Machine-learning estimates, not calculations

4H-SiC, nearest-neighbor pair of Cr replacing a C atom and Be at a Si site by ML-predicted HSE06 (remark: shallow levels aren't counted) -> transition level above valence band (+1/0) 0.42 eV
monoclinic HfO2, Zr_Hf substitutional defect in the first coordination shell of substitutional Be on the Hf site by ML-estimated HSE06 (remark: shallow levels aren't counted) -> ε(0/-2) referenced to the valence band edge 1.4 eV